Approximate values from a learned model for known or invented materials (not simulated directly)

1. LiIrAl2 in Cmme: ML-PBEsol bulk modulus 137 GPa
2. non-crystalline Se50Ge32In9Sb9: ML-r2SCAN+rVV10 (remark: a learned potential made the glass) Young's modulus 30.0 GPa
3. PdSn2O6 in C2/m: ML-r2SCAN electronic permittivity by r2SCAN 5.36
4. PdSi/F-terminated diamond(001): ML-r2SCAN with HSE06 band edges (remark: this method failed a lab check) electron barrier 1.44 eV
5. NbV/amorphous SiO2: ML-r2SCAN (remark: a learned potential made the glass; this method failed a lab check) effective work function 3.93 eV
6. AlAs/AlGaAs (25% Al) on a (001) Hg0.6875Zn0.3125S substrate: ML-HSE06 + SOC (remark: this method failed a lab check) electron barrier from the first layer into the second -0.03 eV
7. BaSr3Si in C2/m: ML-r2SCAN plasma frequency 1.31 eV
8. Pd3BiSb in C2/m: ML-r2SCAN bulk modulus 108 GPa